Machine-learning estimates for materials that may not exist (not calculations).

formula & symmetry & functional & ε$_2$ at 3 eV excluding the intraband (Drude) term \\
\hline
In2MoN2 & P63/mmc & ML-r²SCAN & 13 \\